ML estimates for possibly hypothetical materials (not simulated directly):

Nb6Ni3O11 [P-3m1] was studied in ML-r2SCAN meta-GGA, where its orientation-averaged linear expansion coefficient α(300 K) equals 6 ×10⁻⁶ K⁻¹.

Within ML-r²SCAN+rVV10, quasi-harmonic to first order, V10Mg3Ga3 [P-62m] is found to have an αV/3 at 300 K (r2SCAN) of 10 ×10⁻⁶ K⁻¹.

Within ML-r2SCAN meta-GGA, Ir6Ba3O11 [P-3m1] is found to have an orientation-averaged linear expansion coefficient α(300 K) of 7 ×10⁻⁶ K⁻¹.

InPd5Mg4 [P4/mmm] was studied in ML-r²SCAN, quasi-harmonic to first order, where its αV/3 at 300 K (r2SCAN) equals 16 ×10⁻⁶ K⁻¹.